{"compound": "Ge1 N4 Sr4", "space_group": "P1̄", "method": "ML-r²SCAN + SOC", "spin-splitting coefficient αCB [eV Å]": 0.0000}
{"compound": "C₂₄H₄₀O₂", "space_group": "P1̄", "method": "ML-r²SCAN + SOC", "spin-splitting coefficient αCB [eV Å]": 0.0000}
{"compound": "Fr5AgSb2", "space_group": "R-3m", "method": "ML-r²SCAN + SOC", "spin-splitting coefficient αCB [eV Å]": 0.0000}
{"compound": "Au1 Np1 O8 Sc2", "space_group": "C2/m", "method": "ML-r²SCAN + SOC", "spin-splitting coefficient αCB [eV Å]": 0.0000}
{"compound": "NaY(CO3)2", "space_group": "C2/c", "method": "ML-r²SCAN + SOC", "spin-splitting coefficient αCB [eV Å]": 0.0000}
{"compound": "H₁₂CSe₂S₃O₄", "space_group": "C2", "method": "ML-r²SCAN + SOC", "spin-splitting coefficient αCB [eV Å]": 0.0963}
{"compound": "Ba1 O8 S2 Zn1", "space_group": "P3̄", "method": "ML-r²SCAN + SOC", "spin-splitting coefficient αCB [eV Å]": 0.0000}
{"compound": "Br1 Mo1 S1 Te3", "space_group": "P1̄", "method": "ML-r²SCAN + SOC", "spin-splitting coefficient αCB [eV Å]": 0.0000}